{"formula": "amorphous Hf62Si24Ti14 oxide", "xc": "ML-r2SCAN with HSE06's shift", "remark": "a learned potential made the glass; this method failed a lab check", "refractive index at 633 nm": 1.977}